film of a-AlYO3 on Si | ML-r²SCAN with hybrid band edges (remark: a learned potential made the glass; this method failed a lab check) | conduction band discontinuity ΔEc (positive if higher in AlYO3) 1.75 eV
film of a-AlO0.33N0.78 on GaN | ML-r²SCAN with hybrid band edges (remark: a learned potential made the glass; this method failed a lab check) | conduction band discontinuity ΔEc (positive if higher in Al1O0.33N0.78) 1.36 eV
film of a-B2Ba2O5 on 1L MoS2 | ML-r²SCAN with hybrid band edges (remark: a learned potential made the glass; this method failed a lab check) | conduction band discontinuity ΔEc (positive if higher in B2Ba2O5) 3.66 eV
film of a-Si0.6Sc0.4O2.3 on GaP | ML-r²SCAN with hybrid band edges (remark: a learned potential made the glass; this method failed a lab check) | conduction band discontinuity ΔEc (positive if higher in Si0.6Sc0.4O2.3) 2.54 eV
film of a-Ge0.6Al0.4O1.1N0.47 on Si | ML-r²SCAN with hybrid band edges (remark: a learned potential made the glass; this method failed a lab check) | conduction band discontinuity ΔEc (positive if higher in Ge0.6Al0.4O1.1N0.47) 0.50 eV
film of a-Nb0.8Ti0.2O2.4 on 4H-SiC | ML-r²SCAN with hybrid band edges (remark: a learned potential made the glass; this method failed a lab check) | conduction band discontinuity ΔEc (positive if higher in Nb0.8Ti0.2O2.4) -0.20 eV
amorphous InTaO4 on monolayer WS2 | ML-r²SCAN with hybrid band edges (remark: a learned potential made the glass; this method failed a lab check) | conduction band discontinuity ΔEc (positive if higher in InTaO4) 0.20 eV
film of a-Dy0.8Y0.2O1.5 on GaN | ML-r²SCAN with hybrid band edges (remark: a learned potential made the glass; this method failed a lab check; 4f levels left out) | conduction band discontinuity ΔEc (positive if higher in Dy0.8Y0.2O1.5) 1.25 eV
film of a-La0.6Si0.4O1.24N0.31 on GaN | ML-r²SCAN with hybrid band edges (remark: a learned potential made the glass; this method failed a lab check) | conduction band discontinuity ΔEc (positive if higher in La0.6Si0.4O1.24N0.31) 2.02 eV
amorphous Hf0.7Nb0.3O1.56N0.39 on 3C-SiC | ML-r²SCAN with hybrid band edges (remark: a learned potential made the glass; this method failed a lab check) | conduction band discontinuity ΔEc (positive if higher in Hf0.7Nb0.3O1.56N0.39) 1.01 eV
film of a-Si0.6Zr0.4O1.71N0.19 on Si3Ge | ML-r²SCAN with hybrid band edges (remark: a learned potential made the glass; this method failed a lab check) | conduction band discontinuity ΔEc (positive if higher in Si0.6Zr0.4O1.71N0.19) 2.04 eV
film of a-Ti0.6Si0.4O2 on 1L WSe2 | ML-r²SCAN with hybrid band edges (remark: a learned potential made the glass; this method failed a lab check) | conduction band discontinuity ΔEc (positive if higher in Ti0.6Si0.4O2) 0.18 eV
amorphous Si0.6Hf0.4O1.45N0.36 on Ge | ML-r²SCAN with hybrid band edges (remark: a learned potential made the glass; this method failed a lab check) | conduction band discontinuity ΔEc (positive if higher in Si0.6Hf0.4O1.45N0.36) 3.12 eV
film of a-Al2Ti2O7 on 4H-SiC | ML-r²SCAN with hybrid band edges (remark: a learned potential made the glass; this method failed a lab check) | conduction band discontinuity ΔEc (positive if higher in Al2Ti2O7) -0.03 eV
film of a-Ta0.9Y0.1O2.4 on 4H-SiC | ML-r²SCAN with hybrid band edges (remark: a learned potential made the glass; this method failed a lab check) | conduction band discontinuity ΔEc (positive if higher in Ta0.9Y0.1O2.4) 0.34 eV
amorphous Ba0.8Be0.2O1 on Si | ML-r²SCAN with hybrid band edges (remark: a learned potential made the glass; this method failed a lab check) | conduction band discontinuity ΔEc (positive if higher in Ba0.8Be0.2O1) 0.98 eV
film of a-AlGaO3 on Si | ML-r²SCAN with hybrid band edges (remark: a learned potential made the glass; this method failed a lab check) | conduction band discontinuity ΔEc (positive if higher in AlGaO3) 0.25 eV
amorphous Al0.8Ca0.2O1.4 on 4H-SiC | ML-r²SCAN with hybrid band edges (remark: a learned potential made the glass; this method failed a lab check) | conduction band discontinuity ΔEc (positive if higher in Al0.8Ca0.2O1.4) 0.87 eV
film of a-Ga2Hf2O7 on 1L MoSe2 | ML-r²SCAN with hybrid band edges (remark: a learned potential made the glass; this method failed a lab check) | conduction band discontinuity ΔEc (positive if higher in Ga2Hf2O7) 1.05 eV
amorphous Mg0.7Hf0.3O1.3 on GaN | ML-r²SCAN with hybrid band edges (remark: a learned potential made the glass; this method failed a lab check) | conduction band discontinuity ΔEc (positive if higher in Mg0.7Hf0.3O1.3) 1.41 eV
film of a-La0.8Mg0.2O1.4 on 4H-SiC | ML-r²SCAN with hybrid band edges (remark: a learned potential made the glass; this method failed a lab check) | conduction band discontinuity ΔEc (positive if higher in La0.8Mg0.2O1.4) 0.18 eV
amorphous Zr0.6Ge0.4O2 on Ga2AsSb | ML-r²SCAN with hybrid band edges (remark: a learned potential made the glass; this method failed a lab check) | conduction band discontinuity ΔEc (positive if higher in Zr0.6Ge0.4O2) 2.03 eV
amorphous Ti0.6Ru0.4O2 on InAlAs2 | ML-r²SCAN with hybrid band edges (remark: a learned potential made the glass; this method failed a lab check) | conduction band discontinuity ΔEc (positive if higher in Ti0.6Ru0.4O2) 0.31 eV
amorphous ZrTiSe4 on monolayer WS2 | ML-r²SCAN with hybrid band edges (remark: a learned potential made the glass; this method failed a lab check) | conduction band discontinuity ΔEc (positive if higher in ZrTiSe4) 0.53 eV